Properties predicted by machine learning for possibly hypothetical materials

Sr3Al2Sn2 (Immm), Al and Sn on each other's sites, charge: 0 | ML-r2SCAN | formation energy of a pair of neighbouring anti-site defects: 0.66 eV